Output of a DFT surrogate for materials that may not exist

* 2L-CuSbSe$_2$H: ML-r²SCAN+rVV10 (remark: this method failed a lab check) work of separation 0.366 J/m²
* SiO$_2$/HfO$_2$ (amorphous, oxide dipole layer with Ba/U = 50/50): ML-r²SCAN (remark: a learned potential made the glass; this method failed a lab check; the HfO2 is largely crystalline) threshold shift -0.599 V
* Ba4Zn2Ag2Sb4Pt3 (P-4m2): ML-r²SCAN estimated band gap 0.00 eV
* Hf$_{0.39}$Al$_{0.33}$Si$_{0.28}$O$_{1.835}$ glass: ML-r²SCAN with HSE06's shift (remark: a learned potential made the glass; this method failed a lab check) estimated Tauc gap 5.93 eV
* P6$_3$/mmc Co(10-10)/P4/nmm Bi$_2$OS$_2$(001): ML-r²SCAN+rVV10 with HSE06 band edges (remark: this method failed a lab check) electron barrier -0.35 eV
* interface between ZrZn$_2$ and SiGe(001): ML-r²SCAN interface energy 0.22 J/m²
* Al$_{0.75}$Ga$_{0.25}$P$_{0.25}$Sb$_{0.75}$/InAlSb (In content 12.5%) interface, pseudomorphic on ZnTe(001): ML-HSE06 with spin–orbit coupling (remark: this method failed a lab check) electron barrier from the first layer into the second 0.20 eV
* I41md NbAs(001) on Pnma SrSnO3(010): ML-r²SCAN+rVV10 with HSE06 band edges (remark: this method failed a lab check) electron barrier -0.02 eV
* BaHf$_{0.75}$Ti$_{0.25}$O$_3$/Ba$_{0.5}$Pb$_{0.5}$TiO$_3$ interface, pseudomorphic on LaAl$_{0.5}$Y$_{0.5}$O$_3$(001): an ML model of a dielectric-dependent hybrid with spin–orbit coupling (remark: this method failed a lab check) hole barrier from the first layer into the second -1.06 eV
* film of Fm-3m PbSe(110) on I-42d CuGaS$_2$(101), lattice match 2: ML-r²SCAN+rVV10 with HSE06 band edges valence offset (film less substrate) 0.37 eV
* Mg$_2$O$_6$SbV (R3): ML-r²SCAN+U hole mass 12.1 m_e
* KLiSr2(O2)F4 (Cmc21): ML-r²SCAN electronic permittivity by r2SCAN 2.30